Machine-learning estimates, not calculations

Sn on Hf's site next to interstitial vanadium (V, which isn't a vacancy) in monoclinic HfO2 (P21/c) was studied in ML-HSE06 hybrid DFT, where its binding energy (positive if they attract) (Sn_Hf(0) + vanadium_i(+1) → Sn_Hf–vanadium_i(+1)) equals 0.4 eV. Within ML-estimated HSE06, the nearest-neighbour configuration of one As atom in place of a host N atom and the Sc-on-Al substitution in wurtzite AlN (P63mc) is found to have an energy lowering upon pairing, As_N(+3) + Sc_Al(0) + h⁺ → As_N–Sc_Al(+4) of 0.66 eV. Within ML-predicted HSE06, the Li interstitial adjacent to a single Ta atom replacing Ga in zinc-blende GaP is found to have a complex binding energy for total charge +3 of -0.67 eV. The Cr_i-Li_i pair in crystalline InGaZnO4, with Ga and Zn ordered in rows was studied in surrogate HSE06, where its binding energy (positive if they attract) (Fermi level at the valence band's top) equals -1.04 eV. Sc replacing a Ge atom beside N in place of one Ge atom in SiGe, ordered as zinc blende (the real alloy is random) was studied in surrogate HSE06, where its defect-pair binding energy for N_Ge(-1) + Sc_Ge(-1) → N_Ge–Sc_Ge(-2) equals 0.37 eV. K on Si's site next to Mg on Si's site in α-quartz SiO2 was studied in surrogate HSE06, where its charge-conserving binding energy for K_Si(-1) + Mg_Si(-1) → K_Si–Mg_Si(-2) equals 2.7 eV. Sn at a site normally held by C in the first coordination shell of the F interstitial in 3C-SiC was studied in ML-HSE06, where its binding energy (positive if they attract) (Fermi level at mid-gap) equals 0.75 eV. A single Hf atom replacing Al immediately neighbouring substitutional Ag on the Al site in θ-Al2O3 was studied in estimated HSE06, where its binding energy (attraction positive) for Ag_Al(-2) + Hf_Al(+1) → Ag_Al–Hf_Al(-1) equals 1.23 eV. Within estimated HSE06, P on Cd's site next to Sn on Cd's site in cubic CdTe is found to have a binding energy of the complex formed via P_Cd(+1) + Sn_Cd(+2) → P_Cd–Sn_Cd(+3) of -0.25 eV. Tungsten on the silicon site paired with a C_i interstitial in sinoite (Si2N2O) was studied in surrogate HSE06, where its pair binding energy (W_Si(0) + C_i(-1) → W_Si–C_i(-1)) equals 2.1 eV. A complex of interstitial Cr and a Fe interstitial in diamond cubic Si (Fd-3m) was studied in estimated HSE06, where its neutral binding energy equals 0.56 eV. W substituting for Ti and Ca occupying one Ti site on neighbouring sites in anatase TiO2 (I41/amd) was studied in ML-HSE06, where its pair binding energy (Ca_Ti(-2) + W_Ti(+2) → Ca_Ti–W_Ti(0)) equals 0.51 eV. Nitrogen replacing an oxygen atom next to a phosphorus atom occupying a germanium site in rutile GeO2 was studied in ML-HSE06, where its binding energy for N_O(0) + P_Ge(+1) → N_O–P_Ge(+1) equals 0.19 eV. Within ML-HSE06, an interstitial C atom directly beside an interstitial Ni atom in tetragonal SrTiO3 is found to have a fixed-charge binding energy (q = +3) of 0.16 eV. Within ML-HSE06, the first-neighbour pair formed by a single Te atom replacing As and the As_i defect in zinc-blende GaAs is found to have a complex binding energy, Te_As(+1) + As_i(+1) → Te_As–As_i(+2) of -0.38 eV. A defect pair of a vanadium interstitial and S on the O site in OZn was studied in ML-HSE06, where its pairing energy for Fermi level in the middle of the gap (isolated defects minus complex) equals 0.08 eV. Within ML-HSE06, the Ge_Hf-Be_i complex in Hf0.5Zr0.5O2 in hafnia's polar orthorhombic form, with Hf and Zr in alternate (001) planes is found to have a binding energy for Ge_Hf(0) + Be_i(+2) → Ge_Hf–Be_i(+2) of 0.71 eV. Within ML-predicted HSE06, a nearest-neighbor pair of a S vacancy and P on the S site in zinc-blende ZnS is found to have a binding energy when E_F lies at the valence band's top of -0.29 eV. Within ML-HSE06, the 1NN complex of the Be_La substitutional defect with one H atom in an interstitial position in rhombohedral LaAlO3 is found to have a fixed-charge binding energy (q = +2) of 1.15 eV. Within ML-predicted HSE06, Mn on the Ga sublattice directly beside the Te_N substitutional defect in wurtzite GaN is found to have an equilibrium binding energy at the conduction band's bottom of 1.02 eV. One Nb atom in place of a host In atom paired with the Cr_i defect at nearest-neighbour distance in zinc-blende InP (F-43m) was studied in surrogate HSE06, where its binding energy (positive if they attract) (Nb_In(+1) + Cr_i(+1) → Nb_In–Cr_i(+2)) equals 0.27 eV. Within surrogate HSE06, the N_O-P_Mg pair in MgO (Fm-3m) is found to have an association energy for N_O(-1) + P_Mg(-1) → N_O–P_Mg(-2) of 0.82 eV. Interstitial C next to interstitial Fe in diamond was studied in estimated HSE06, where its defect-pair binding energy for C_i(0) + Fe_i(+1) → C_i–Fe_i(+1) equals 3.42 eV. A complex of Sc on the B sublattice and C substituting for B at nearest-neighbour separation in BN (F-43m) was studied in ML-predicted HSE06, where its binding energy of the neutral pair equals 0.64 eV. Within estimated HSE06, a carbon atom occupying a gallium site paired with a copper interstitial in β-Ga2O3 is found to have a E_B (neutral) of 2.52 eV. Within ML-estimated HSE06, La on Sn's site next to Mg on Sn's site in rutile SnO2 (P42/mnm) is found to have a reaction energy gain for La_Sn(-1) + Mg_Sn(-2) → La_Sn–Mg_Sn(-3) of -0.67 eV. Be on the Sn site paired with Zn in place of one Sn atom in alpha-SnO (P4/nmm) was studied in ML-predicted HSE06, where its fixed-charge binding energy (q = 0) equals 0.29 eV. Within ML-HSE06, a nearest-neighbor pair of a F atom at an interstitial site and In substituting for Zr in monoclinic ZrO2 (P21/c) is found to have a defect-pair binding energy for In_Zr(-1) + F_i(-1) → In_Zr–F_i(-2) of -0.02 eV.